Estimates, from a fitted model

# ML-estimated highest phonon frequency [cm⁻¹]; ML-estimated modulus of compression [GPa]; ML-estimated room-temperature thermal conductivity [W m⁻¹ K⁻¹]; ML-estimated formation energy [eV atom⁻¹]
Sn3MnF8 = 491 28.3 1.1 -2.45
SnCu3S3O = 525 77 2.2 -0.53
Na0.1Li0.9AlH4 = 1809 16.3 4.1 -0.20
Zn0.72Fe0.28Cu2GeSe4 = 272 66 2.4 -0.42
YGa3Al4O12 = 817 217 4.9 -3.08
Sb1.8Sc0.2S3 = 350 31.2 0.9 -0.46
AuEu2SIO6 = 929 69 2.5 -2.19
PtLi2N2 = 694 106 12 -0.32
Cs2NaNd0.99Cr0.01Cl6 = 267 20.8 0.69 -2.46
FMg = 384 66 38 -2.74
Zr3.8Nb0.2GaC3 = 623 167 21 -0.97
Cd2AlNaTe4 = 315 30.6 0.8 -0.64
Ba0.75Sr0.25SO4 = 1193 56 1.9 -2.53
Cs2NdMn(CN)6 = 2138 33.5 1.4 -0.40
BeMg2Se3 = 483 60 4.1 -1.30
InMn0.37Ge0.63O3 (P63cm) = 757 165 5.0 -1.96
ZnRb3O2 = 460 29.1 1.1 -1.32
Hg3AsS2F5 = 571 29.9 0.59 -1.38
Sn3NbRbO9 = 889 102 2.6 -2.18
ReCaH9 = 2088 29.4 2.5 -0.20
RuSrBa2O6 (Fm-3m) = 767 110 1.7 -2.43
NiRb2NaC6N6 = 2212 22.1 1.7 -0.16
InBa3Sb3 = 164 30.1 0.77 -1.02
GeNaO4 = 953 40.0 3.2 -1.33
CaCuH2S3 = 1847 37.7 1.5 -0.86
GdB2 = 640 148 30 -0.66
NiNd2BaO6 = 669 124 1.9 -2.79
HfMgP2 = 367 96 11 -1.13
Eu2O9S2 = 1153 75 4.7 -2.50
CsS4Ni3 (Pm-3n) = 400 38.8 2.9 -0.67
As6Cl4O2 = 689 13.5 1.3 -0.64
Ca3Nb2ZnO9 (P-3m1) = 818 146 1.9 -3.03